As$_{3}$Ba$_{6}$ClI$_{2}$ [P$\bar{3}$m1] / ML-r2SCAN+rVV10 / hole DOS mass m$_{dh}$: 8.6 m₀
Al$_{3}$BaGa$_{7}$Mg$_{3}$Se$_{19}$ [R32] / ML-r2SCAN+rVV10 / predicted a$_{V}$ (lowest direct gap): -2.62 eV
Cs2SnI4 [Cmce] / ML-r2SCAN+rVV10 shifted to the HSE06 gap / refractive index in the long-wavelength limit: 2.21
As$_{3}$InK$_{6}$Na$_{15}$V$_{2}$ [P4/mmm] / ML-r2SCAN meta-GGA / elastic constant C$_{66}$: 2.7 GPa